| Formula | Symmetry | Method | Re ε_r at 633 nm wavelength |
|---|---|---|---|
| Al1 C2 Mn3 Tc1 W1 | P3̄m1, trigonal | ML-r²SCAN | 5.2 |
| Y3Cu3Si8Ni4 | Cccm | ML-r²SCAN | 3.1 |